These calculated values have been blurred a little, so none is exact

approximate HSE06 predicts that a nearest-neighbor pair of lanthanum in place of one aluminum atom and calcium in place of one aluminum atom in α-Al2O3 has a binding energy of the complex formed via Ca_Al(-1) + La_Al(0) → Ca_Al–La_Al(-1) of 0.27 eV.